ML-r²SCAN+rVV10 with HSE06 band edges predicts that a Rh-on-Mo substitution in orthorhombic Mo3Sn5Se15S2 (space group Pca2_1) (optimal growth conditions for forming the defect) (remark: further charges may be stable) has a formation energy for EF in the middle of the band gap of 1.17 eV.
ML-r²SCAN with HSE06 band edges predicts that a N-on-S substitution in monoclinic Sc3Dy9GeS20 (space group P2/m) (optimal growth conditions for forming the defect) (remark: further charges may be stable) has a formation energy for EF in the middle of the band gap of 2.59 eV.
ML-r²SCAN+rVV10 with HSE06 band edges predicts that a native Te interstitial in cubic SrTe (space group Fm-3m) (optimal growth conditions for forming the defect) (remark: further charges may be stable) has a formation energy for EF in the middle of the band gap of 2.09 eV.
an ML model of the study of a defect (r²SCAN, against HSE06's band edges) predicts that Al on Zn's site in PbZn2O3 (space group Pmn21) (remark: further charges may be stable) has a defect formation energy at mid-gap under the most favorable growth conditions of -0.24 eV.